# ML estimates for possibly hypothetical materials

Calculations on Ti3AlC2 on Si(110), with segregated Er with ML-r2SCAN with HSE06 band edges (remark: this method failed a lab check; 4f levels left out) yield an electron barrier of 0.30 eV.